Neural-network predictions for real and hypothetical materials (not simulated directly)

maricite-type AgMgVO$_4$, Ir incorporated on the vanadium sublattice (Ir$_\text{V}$); ML-r2SCAN with HSE06 band edges (remark: further charges may be stable); ε(1+/0) − E$_v$: 1.4 eV
La$_7$ScSi$_6$O$_{24}$ (space group R3); ML-HSE06; predicted band-gap energy: 6.5 eV
Al7GaN8 (space group Cm), interstitial H; an ML model of the study of a defect (r2SCAN, against HSE06's band edges) (remark: further charges may be stable); defect formation energy for a midgap Fermi level, minimized over the allowed atomic chemical potentials: 2.2 eV
tetragonal AgAlS$_2$(101)/cubic Li$_2$AgSb(110) junction; ML-r2SCAN+rVV10 (remark: this method failed a lab check); W$_{sep}$: 0.9 J/m2